A fitted model's guesses for materials that may not exist (not first-principles results).

With ML-r2SCAN meta-GGA, we obtain for LuHfZn4 (Pmmm) an imaginary part of the interband dielectric function at 0.5 eV of 43.1.